All results below come from a machine-learned surrogate that estimates what the named method would give; none is a calculation or measurement. Some random noise has been added.

In surrogate r2SCAN, the bulk-to-interface transfer energy (dopant energy at the best interface site minus that in the semiconductor) associated with the Nb/Si(110) interface with one Ge atom in place of a host Si atom (remark: an idealized interface) is about 0.1 eV.
For the 1NN complex of the Be-on-Ga substitution with the S interstitial in In0.5Ga0.5As, with In and Ga in alternate (001) planes (the real alloy is mostly random) (remark: all defects neutral), surrogate HSE06 gives the defect-pair binding energy as 0.7 eV.
Applied to the Rh(001)/tetragonal zirconia-type HfO2(001) boundary decorated with O impurities at 7.9e14 cm⁻² (remark: this method failed a lab check: a work of adhesion's change between two substrates), surrogate r2SCAN+rVV10 gives the work of separation after relaxation as 1.3 J/m².
Property: pair binding energy; system: germanium containing substitutional Li and one La atom in place of a host Ge atom as nearest neighbours (remark: all defects neutral); surrogate HSE06 value: 2.5 eV.
Entry for Bi(0001) on Mo-ended SrMoO3(001) (cubic perovskite structure) with O at 2.50 monolayer coverage where the two meet (remark: this method has passed no lab check, and failed one on pairs that react): surrogate r2SCAN+rVV10 work of separation after relaxation = about 1.02 J/m².
Entry for an overlayer of Nb(110) on ZrO2(100) (polar orthorhombic hafnia structure) with a sheet density of 3.9e14 N atoms per cm² at the buried interface (remark: this method failed a lab check: a work of adhesion's change between two substrates): surrogate r2SCAN+rVV10 film-substrate work of separation (including relaxation, with the impurity remaining on the surface where it is more stable) = 2.3 J/m².
Based on surrogate r2SCAN+rVV10, the relaxed work of separation (cost per unit area of detaching the film, with the impurity on the more favourable face) for a layer of NiAl(110) on a substrate of K-ended KMgF3(001) (cubic perovskite structure) with N at a coverage of 0.44 ML sandwiched between them (remark: this method failed a lab check: a work of adhesion's change between two substrates) is estimated at 0.92 J/m2.
The surrogate HSE06 result for the pair binding energy (neutral charge states, negative if unbound) of an extra Fe atom between lattice sites next to the C interstitial in Si is 1.3 eV.
For one Cu atom in an interstitial position at an interface site in the GdSi (FeB type)/Si(110) stack (remark: an idealized interface), the segregation energy (best interface site versus semiconductor bulk, negative values favour pile-up) at the surrogate r2SCAN level of theory is -1.63 eV.
We consider interstitial Nb added to the vacancy-centred Bi4V cluster in germanium (remark: all defects neutral), for which the surrogate HSE06 interstitial-to-cluster binding energy is 0.8 eV.
The surrogate HSE06 number for the defect-pair binding energy of the 1NN complex of one Br atom in place of a host O atom with a single Ti interstitial in Ga2O3 (C2/m) (remark: all defects neutral) is -1.75 eV.
Turning to a single Ta interstitial bound to a vacancy whose nearest neighbours include four Ga in Ge, the surrogate HSE06 interstitial detachment energy (cost of moving the added interstitial far from the cluster, all species neutral) amounts to 2.45 eV.
